Surrogate-model predictions

4H-SiC, complex of I substituting for Si and a single Mg atom replacing Si at nearest-neighbour separation / ML-predicted HSE06 / binding energy of the -2 complex 0.58 eV
C [Fd-3m], P on C's site next to interstitial Na / surrogate HSE06 / stabilization energy of the pair in P_C(0) + Na_i(+1) + e⁻ → P_C–Na_i(0) 1.39 eV